A fitted model's guesses for materials that may not exist (not simulated directly)

Calculations on WS₈Cl₆ (space group P-6m2) with ML-r²SCAN+rVV10 shifted to the HSE06 gap yield a long-wavelength limit of the optical refractive index n_∞ of 2.35.
Calculations on trifluorosulfonium tetrafluoroborate ((SF₃)(BF₄)) (space group F23) with ML-r²SCAN shifted to the HSE06 gap yield a long-wavelength limit of the optical refractive index n_∞ of 1.423.
Calculations on LiBiF₄ (space group P1) with ML-r²SCAN shifted to the HSE06 gap yield a long-wavelength limit of the optical refractive index n_∞ of 1.67.
Calculations on NbYTeO6 (space group P-31c) with ML-r²SCAN shifted to the HSE06 gap + SOC yield a long-wavelength limit of the optical refractive index n_∞ of 2.33.